Estimates for ideal, clean interfaces

Formula	Functional	Interfacial work of separation [J/m2]
zirconium carbide (100)/Ti$_{3}$InN(100) junction	ML-r²SCAN+rVV10	2.73
CuAl(001)/dinickel boride (110) junction	ML-r²SCAN+rVV10	4.15